# Predictions of a model fitted to DFT for possibly hypothetical materials

Q: What does ML-r²SCAN + spin-orbit coupling give for K2Mg2O3 (P21/c)?
A: The valence-band spin splitting Δv is 0.0 meV.

Task: estimate the ML-r²SCAN result for YbGa4Mn2 (I4cm).
Answer: smallest principal Drude plasma energy ħω_p 2.1 eV

Task: estimate the ML-r²SCAN+rVV10 and r²SCAN result for the gallium copper sulfide GaCuS₂ (Pnma, #62).
Answer: summed IR intensity ΣI_IR 972 km/mol

Q: What does ML-r²SCAN give for Au₄Ca₃Ga₉Rh₃Sr (F4̄3m, #216)?
A: The absorptive part of the interband relative permittivity at 1.5 eV is 24.

Task: estimate the ML-r²SCAN+rVV10 result for GeH₆Na₂O₆ (P3̄, #147).
Answer: hole effective mass along the c axis 7 mₑ

Task: estimate the ML-r²SCAN result for CuFNbO₃ (P1̄, #2).
Answer: heat capacity per unit mass at constant volume and 298 K 0.52 J/g·K

Task: estimate the ML-r²SCAN result for the Sr-Ir-Sn compound SrIrSn₂ (Cmcm, #63).
Answer: σ_abs/V for a small spherical nanoparticle in water at λ = 700–1350 nm 8.0 μm²/μm³

Q: What does ML-r²SCAN give for the magnesium lanthanum sulfide MgLa₄S₈ (R3̄m, #166)?
A: The bulk/shear modulus ratio is 2.6.